Estimated by a model fitted to DFT

crystal; functional; remark; result
P6/mmm YSi2(11-20) on Pbcn W2C(101); ML-r2SCAN+rVV10; -; ideal work of separation (W_sep) 3.55 J/m²
Ta₂GaC(0001)/tantalum diboride (101̄1) interface; ML-r2SCAN+rVV10; -; ideal work of separation (W_sep) 4.74 J/m²
Hf-terminated strontium hafnate (010) covered by titanium(0001); ML-r2SCAN+rVV10; this method failed a lab check: a work of adhesion's change between two substrates; separation work 2.35 J/m²
P6/mmm La10Si8O3(10-10) on P42/mnm ZnSb2O6(101); ML-r2SCAN+rVV10; this method failed a lab check: work of separation; ideal work of separation (W_sep) 3.26 J/m²